{"formula": "Tb3Er2Re5Pd5", "sg": "C2/m", "case": "(100) surface", "xc": "ML-DFT-r2SCAN", "surface energy [J/m²]": 1.68}
{"formula": "Fr2KCuF6", "sg": "Fm-3m", "case": "(110) surface, from the bulk band edges", "xc": "ML-DFT-r2SCAN", "ionization potential [eV]": 7.26}
{"formula": "PbURuO6", "sg": "P-31c", "xc": "ML-r²SCAN+U", "mean electron effective mass [electron masses]": 12.0}
{"formula": "monoclinic GdB3O6", "sg": "Cc", "case": "neutral boron vacancy, B-rich", "xc": "ML-DFT-r2SCAN", "formation energy [eV]": 9.08}
{"formula": "trigonal Pb3Ga3SbSi2O14", "sg": "P321", "xc": "ML-DFT-r2SCAN", "electronic permittivity by r2SCAN": 3.87}
{"formula": "trigonal Li2Ca4Si2Te", "sg": "P-3m1", "xc": "ML-HSE06+D3", "predicted band gap [eV]": 0.77}
{"formula": "AlxGa1−xAs (x = 0.875)–Al0.875Ga0.125As0.75Sb0.25 heterointerface, strained to GaAs (001)", "xc": "ML-HSE06 with spin–orbit coupling", "remark": "this method failed a lab check", "hole barrier from the first layer into the second [eV]": -0.50}
{"formula": "Cmc21 SrBi2Ta2O9(100) on I41/amd HfSiO4(101)", "xc": "ML-r²SCAN+rVV10", "remark": "this method failed a lab check", "work of separation [J/m²]": 1.48}